Surrogate-model predictions

Within ML-HSE06, the nearest-neighbour configuration of interstitial Be and substitutional Ca on the Hf site in monoclinic HfO2 (remark: shallow levels aren't counted) is found to have a +2/0 ionization level above the VBM of 0.64 eV.
The Ge_La-Cu_i pair in hexagonal La2O3 (space group P-3m1) was studied in ML-HSE06 (remark: shallow levels aren't counted), where its transition level for +2/0 relative to the VBM equals 3.23 eV.
Within ML-estimated HSE06, Na at a Zr site next to a Zr vacancy in monoclinic ZrO2 (space group P21/c) (remark: shallow levels aren't counted) is found to have a transition level above valence band (-1/-3) of 1.82 eV.
Within estimated HSE06, the first-neighbour pair formed by the Hf_Al substitutional defect and Sn substituting for Al in α-Al2O3 (remark: shallow levels aren't counted) is found to have a transition level above valence band (0/-1) of 7.08 eV.
Within ML-estimated HSE06, Ge on W's site next to Ti on W's site in bulk 2H-WSe2 (remark: shallow levels aren't counted) is found to have a 0/-1 thermodynamic level (from VBM) of 0.13 eV.
Within estimated HSE06, a vanadium interstitial paired with Mo substituting for Ga in beta-Ga2O3 (space group C2/m, monoclinic) (remark: shallow levels aren't counted) is found to have a double donor level (+2/+1) above Ev of 3.05 eV.
Within ML-estimated HSE06, a nearest-neighbor pair of a Mn interstitial and a F_i interstitial in rutile TiO2 (remark: shallow levels aren't counted) is found to have a (+1/0) level measured from the valence band maximum of 2.39 eV.
Within estimated HSE06, the V_B defect with Se at a site normally held by N as its nearest neighbour in h-BN (space group P63/mmc) (remark: shallow levels aren't counted) is found to have a +2/+1 thermodynamic level (from VBM) of 0.05 eV.
Sn on Si's site next to a vacancy of Si in β-Si3N4 was studied in ML-estimated HSE06 (remark: shallow levels aren't counted), where its (+1/0) level measured from the valence band maximum equals 0.38 eV.
The C_Al-Cl_N pair in wurtzite AlN was studied in ML-predicted HSE06 (remark: shallow levels aren't counted), where its +3/+2 ionization level above the VBM equals 2.5 eV.
Within estimated HSE06, a complex of Zn on the Ge sublattice and the Al-on-Ge substitution at nearest-neighbour separation in quartz-type GeO2 (remark: shallow levels aren't counted) is found to have a position of the -2/-3 level above the VBM of 3.86 eV.
The vanadium interstitial paired with a gallium antisite on the nitrogen site in α-gallium mononitride was studied in ML-predicted HSE06 (remark: shallow levels aren't counted), where its (+1/0) CTL above the VBM equals 2.42 eV.
The nearest-neighbour configuration of the Nb-on-Be substitution and C at a site normally held by O in bromellite (BeO) was studied in surrogate HSE06 (remark: shallow levels aren't counted), where its transition level for -2/-3 relative to the VBM equals 8.82 eV.
A complex of interstitial F and Sr occupying one Si site at nearest-neighbour separation in α-quartz SiO2 (space group P3221) was studied in surrogate HSE06 (remark: shallow levels aren't counted), where its ε(+1/0) − E_V equals 1.72 eV.
The O-on-Si substitution next to an extra Ge atom between lattice sites in SiGe, ordered as zinc blende (the real alloy is random) was studied in ML-estimated HSE06 (remark: shallow levels aren't counted), where its (+1/0) level measured from the valence band maximum equals 0.17 eV.
Within surrogate HSE06, interstitial Cl next to interstitial Mn in silicon (remark: shallow levels aren't counted) is found to have a +2/+1 thermodynamic level (from VBM) of 0.51 eV.
Within ML-estimated HSE06, Se at an O site beside S in place of one O atom in wurtzite ZnO (remark: shallow levels aren't counted) is found to have a ε(+2/+1) above the valence band maximum of 0.48 eV.
Within ML-HSE06, the Ca_In substitutional defect as a nearest neighbour of the Be_Zn substitutional defect in InGaZnO4 (space group P2/m) (an ordered alloy) (remark: shallow levels aren't counted) is found to have a 0/-1 level relative to the VBM of 0.73 eV.
Li on Sn's site next to Nb on Sn's site in rutile SnO2 (space group P42/mnm) was studied in surrogate HSE06 (remark: shallow levels aren't counted), where its transition level above valence band (+1/0) equals 0.49 eV.
Within surrogate HSE06, Ga on the La sublattice adjacent to one I atom in place of a host O atom in rhombohedral LaAlO3 (remark: shallow levels aren't counted) is found to have a thermodynamic +5/+3 level above the valence band of 0.16 eV.
Within surrogate HSE06, Be on Si's site next to Pd on C's site in 4H-SiC (remark: shallow levels aren't counted) is found to have a transition level above valence band (+2/+1) of 0.61 eV.
Within ML-HSE06, the Y-on-Ga substitution and an empty P lattice site side by side in zinc-blende GaP (space group F-43m) (remark: shallow levels aren't counted) is found to have a position of the -1/-2 level above the VBM of 1.93 eV.
La on Hf's site next to a vacancy of Hf in hafnon (HfSiO4) was studied in ML-HSE06 (remark: shallow levels aren't counted), where its -3/-5 level, VBM-referenced equals 2.62 eV.
A nearest-neighbor pair of a chromium atom at an interstitial site and silicon substituting for zirconium in HfZrO4 (space group Pc) (an ordered alloy) was studied in estimated HSE06 (remark: shallow levels aren't counted), where its thermodynamic +4/+3 level above the valence band equals 1.58 eV.